Machine-learning estimates, not calculations

estimated r2SCAN+rVV10 gives Zr(0001) on NaCl(110) (rock salt type) (remark: this method failed a lab check: a work of adhesion's change between two substrates) a work of separation of 0.9 J/m².

estimated r2SCAN+rVV10 gives P4/mmm FeNi(100) on Fd-3m ZnGa2O4(110) (remark: this method failed a lab check: work of separation) a work of separation of 2.2 J/m².

estimated r2SCAN+rVV10 gives monoclinic Nb2Se(100)/tetragonal Dy2O2Te(101) (remark: this method failed a lab check: work of separation) a work of separation of 1.2 J/m².

estimated r2SCAN+rVV10 gives V(110) on LiGaO2(100) (β-NaFeO2 type) (remark: this method failed a lab check: a work of adhesion's change between two substrates) a work of separation of 2.8 J/m².

estimated r2SCAN+rVV10 predicts that orthorhombic Ir2Si(001)/cubic Cu3NbSe4(100) (remark: this method failed a lab check: work of separation) has a work of separation of 1.2 J/m².

estimated r2SCAN+rVV10 gives rock-salt NdTe(100)/orthorhombic PtGe2(010) a work of separation of 1.4 J/m².

estimated r2SCAN+rVV10 gives orthorhombic Cs2Se3(010)/cubic AlAs(100) a work of separation of 0.7 J/m².

estimated r2SCAN+rVV10 gives tetragonal Zr3Si(100)/cubic Rb3AuO(100) (remark: this method failed a lab check: work of separation) a work of separation of 1.9 J/m².

estimated r2SCAN+rVV10 gives Cd(0001) on LaB6(111) (calcium hexaboride type) (remark: this method has passed no lab check, and failed one on pairs that react) a work of separation of 0.9 J/m².

estimated r2SCAN+rVV10 predicts that Al(001) on SiC(10−10) (4H structure) (remark: this method failed its lab check) has a work of separation of 3 J/m².

estimated r2SCAN+rVV10 gives rhombohedral KSmS2(0001)/rhombohedral Ca2PI(0001) a work of separation of 0.2 J/m².

estimated r2SCAN+rVV10 predicts that P-62m TaN(11-20) on P4/nmm LaCuOSe(100) (remark: this method failed a lab check: work of separation) has a work of separation of 0.9 J/m².

estimated r2SCAN+rVV10 gives TiAl(101) on CaSnO3(001) (orthorhombic perovskite type) (remark: this method failed a lab check: a work of adhesion's change between two substrates) a work of separation of 3.5 J/m².

estimated r2SCAN+rVV10 gives CuPd(110) on Ta-terminated TaN(10−12) (tungsten carbide structure) (remark: this method has passed no lab check, and failed one on pairs that react) a work of separation of 4.1 J/m².

estimated r2SCAN+rVV10 predicts that tetragonal Sn(110)/SnSe(100) (Pnma) (remark: this method failed a lab check: work of separation) has a work of separation of 0.5 J/m².

estimated r2SCAN+rVV10 predicts that hexagonal NbN(10-10)/C40 NbGe2(10-10) has a work of separation of 2.1 J/m².

estimated r2SCAN+rVV10 predicts that P42/nmc ZrO2(001) on Fm-3m BaTe(100) has a work of separation of 0.7 J/m².

estimated r2SCAN+rVV10 gives fcc Al(110)/palmierite-type Ba3V2O8(01-12) (remark: this method failed a lab check: work of separation) a work of separation of 0.9 J/m².

estimated r2SCAN+rVV10 gives 4H SiC(11-20) on R-3c RhF3(01-12) a work of separation of 2.9 J/m².

estimated r2SCAN+rVV10 predicts that TaN(11-20) (P-62m)/CsCl-type YbIn(111) has a work of separation of 2.1 J/m².

estimated r2SCAN+rVV10 gives rhombohedral HgIn(10-14)/tetragonal Cu2CdSiTe4(103) (remark: this method failed a lab check: work of separation) a work of separation of 0.9 J/m².

estimated r2SCAN+rVV10 predicts that C15 HfMo2(111)/B2 YAg(111) has a work of separation of 4 J/m².

estimated r2SCAN+rVV10 predicts that rhombohedral LaCuO3(01-12)/cubic SrHg(100) has a work of separation of 5.3 J/m².

estimated r2SCAN+rVV10 gives monoclinic TiS3(101)/rhombohedral Sr3P2O8(01-15) a work of separation of 0.5 J/m².